ML-HSE06 predicts that the Rb2NbI5Br (103) surface (I4mm) (from the bulk band edges) has a CBM depth below vacuum of 4.49 eV.